{"compound": "Hf3TcO8", "space_group": "P-1, triclinic", "system": "Hf self-interstitial", "method": "ML-r²SCAN with HSE06 band edges", "remark": "further charges may be stable", "charge-state transition level (0/−1) referenced to the VBM [eV]": 2.77}
{"compound": "La2ScAlO6", "space_group": "P21/c", "system": "Rh on La's site", "method": "ML-HSE06", "remark": "further charges may be stable", "charge-state transition level (+1/0) referenced to the VBM [eV]": 0.94}
{"compound": "BaCa15ZnRh10", "space_group": "P4/mmm, tetragonal", "method": "ML-PBEsol", "electrical resistivity at 300 K [uOhm cm]": 20.5}
{"compound": "Pt2TaNi (110) surface", "space_group": "Fm-3m, cubic", "method": "ML-r2SCAN", "surface energy σ [J/m²]": 1.85}